wurtz-stannite Cu2ZnSiS4(010) contacted by β-Ta2N(0001) / ML-r2SCAN+rVV10 with HSE06 band edges (remark: this method failed a lab check) / Schottky barrier to the conduction band: 1.50 eV
Zn2SnGeAs4 (I-4) / ML-TASK / estimated energy band gap: 0.94 eV
Fe3Zn/HfSiO4 interface / ML-r²SCAN (remark: a learned potential made the glass; this method failed a lab check) / EWF: 4.23 eV
Mn2Ni4InSb (R-3m), (11-20) surface / ML-r²SCAN / work function φ: 4.47 eV
Nb2NiO6 (#162) / ML-r2SCAN+U / compression modulus: 172 GPa
amorphous Ge–Sb–Te (30 at.% Ge, 20 at.% Sb and 50 at.% Te) / an ML model of a learned potential / ρ: 5.73 g cm⁻³
NbRu/HfO2 interface / ML-r²SCAN (remark: a learned potential made the glass; this method failed a lab check) / EWF: 3.93 eV
Sn3Te (I4/mmm), (001) surface / ML-RPBE / RPBE ΔE_ads(*C): 4.41 eV